Neural-network predictions for materials that may not exist

We ran ML-r2SCAN+rVV10 on P6_3/mmc Pt2B(0001)/Pbam PbZrO3(001) (remark: this method failed a lab check) and found that its ideal work of separation is 1.59 J/m².
We ran ML-r2SCAN+rVV10 on R-3m PdCoO2(01-12) on C2/m Lu2Si2O7(110) (remark: this method failed a lab check) and found that its ideal work of separation is 1.24 J/m².
When Cmcm CaAg(010)/P6_3/mmc Ti2AlN(0001) is calculated with ML-r2SCAN+rVV10 (remark: this method failed a lab check), the ideal work of separation is 2.22 J/m².
We ran ML-r2SCAN+rVV10 on P-421m BaTe3(001) on Fm-3m VN(100) (remark: this method failed a lab check) and found that its ideal work of separation is 0.60 J/m².
When Pm-3n Mo3Ga(100)/Fm-3m Cu(111), lattice match 2 is calculated with ML-r2SCAN+rVV10 (remark: this method failed a lab check), the ideal work of separation is 3.58 J/m².
When P-6m2 MoC(10-10)/P6_3cm YInO3(10-10) is calculated with ML-r2SCAN+rVV10 (remark: this method failed a lab check), the ideal work of separation is 1.55 J/m².
We ran ML-r2SCAN+rVV10 on I41/amd Sn(101) on Pm-3m NbO(100) (remark: this method failed a lab check) and found that its ideal work of separation is 2.58 J/m².
When R-3 MgTiO3(10-14)/Pm-3m YbPd(110) is calculated with ML-r2SCAN+rVV10 (remark: this method failed a lab check), the ideal work of separation is 1.70 J/m².
When Pbam La2Ga4O9(100) on P2/c InNbO4(010) is calculated with ML-r2SCAN+rVV10 (remark: this method failed a lab check), the ideal work of separation is 1.38 J/m².
When P2_1/m HfSe3(001)/Cmcm InPO4(112) is calculated with ML-r2SCAN+rVV10 (remark: this method failed a lab check), the ideal work of separation is 0.32 J/m².
We ran ML-r2SCAN+rVV10 on Fm-3m Al(111)/I-42d AgGaTe2(110) (remark: this method failed a lab check) and found that its ideal work of separation is 0.72 J/m².
We ran ML-r2SCAN+rVV10 on Pnnm InS(100)/P6_3/mmc MoTe2(0001) (remark: this method failed a lab check) and found that its ideal work of separation is 0.24 J/m².
We ran ML-r2SCAN+rVV10 on Fm-3m Mg2Ge(110)/P4_2/nmc ZrO2(101) (remark: this method failed a lab check) and found that its ideal work of separation is 1.08 J/m².
We ran ML-r2SCAN+rVV10 on P63/mmc MoSe2(0001) on F-43m TiPtGe(110) (remark: this method failed a lab check) and found that its ideal work of separation is 0.89 J/m².
We ran ML-r2SCAN+rVV10 on I4/mcm Ni2B(211)/Fd-3m YRh2(111) (remark: this method failed a lab check) and found that its ideal work of separation is 3.96 J/m².
We ran ML-r2SCAN+rVV10 on Fm-3m Co2MnGa(100) on Fm-3m Pb(100), fit 2 (remark: this method failed a lab check) and found that its ideal work of separation is 2.43 J/m².
We ran ML-r2SCAN+rVV10 on I-42d ZnGeAs2(110)/R-3m AgInO2(01-12) (remark: this method failed a lab check) and found that its ideal work of separation is 0.95 J/m².
When Fm-3m NbN(100) on P-3m1 CaMg2Sb2(0001) is calculated with ML-r2SCAN+rVV10 (remark: this method failed a lab check), the ideal work of separation is 1.00 J/m².
We ran ML-r2SCAN+rVV10 on P6_3/mmc Os(0001)/P3_121 BaZnO2(01-12) (remark: this method failed a lab check) and found that its ideal work of separation is 1.79 J/m².
We ran ML-r2SCAN+rVV10 on Pm-3m AuZn(111)/C2/c Al2Ge2O7(11-1), lattice match 2 (remark: this method failed a lab check) and found that its ideal work of separation is 0.83 J/m².
We ran ML-r2SCAN+rVV10 on I-42m Cu2HgGeS4(110)/R-3 BiI3(01-12) (remark: this method failed a lab check) and found that its ideal work of separation is 0.37 J/m².
We ran ML-r2SCAN+rVV10 on I4/mmm MoSi2(001) on P63/mmc MoSe2(0001) (remark: this method failed a lab check) and found that its ideal work of separation is 0.55 J/m².
We ran ML-r2SCAN+rVV10 on Pnma Fe3C(110)/Pm-3m BaSnO3(100) (remark: this method failed a lab check) and found that its ideal work of separation is 2.46 J/m².
We ran ML-r2SCAN+rVV10 on I-4 Ti3Ge(110) on I4/mcm CuAl2(101), fit 2 (remark: this method failed a lab check) and found that its ideal work of separation is 3.04 J/m².
We ran ML-r2SCAN+rVV10 on I41/amd Sn(100) on F-43m BP(110) (remark: this method failed a lab check) and found that its ideal work of separation is 1.29 J/m².
We ran ML-r2SCAN+rVV10 on P4_2/mnm Ti2N(110)/Fd-3m Sr2Ta2O7(110) (remark: this method failed a lab check) and found that its ideal work of separation is 2.28 J/m².
We ran ML-r2SCAN+rVV10 on P6_3/mmc Pt2B(0001)/Cmcm YGe(111) (remark: this method failed a lab check) and found that its ideal work of separation is 3.28 J/m².
We ran ML-r2SCAN+rVV10 on Im-3m Na(100)/Fd-3m PrPt2(100), lattice match 3 (remark: this method failed a lab check) and found that its ideal work of separation is 1.40 J/m².
When P2/c ScTaO4(110)/I4mm Pb2ZrTiO6(110) [perovskite (100)] is calculated with ML-r2SCAN+rVV10 (remark: this method failed a lab check), the ideal work of separation is 1.84 J/m².
We ran ML-r2SCAN+rVV10 on P-31m CaSb2O6(11-20) on F-43m BAs(110) (remark: this method failed a lab check) and found that its ideal work of separation is 2.11 J/m².
We ran ML-r2SCAN+rVV10 on P212121 BaGeO3(001) on Pnma PdGe(011) (remark: this method failed a lab check) and found that its ideal work of separation is 0.86 J/m².
When R-3m KPrS2(10-14)/P-4m2 InGaP2(100) [zincblende (110)] is calculated with ML-r2SCAN+rVV10 (remark: this method failed a lab check), the ideal work of separation is 0.65 J/m².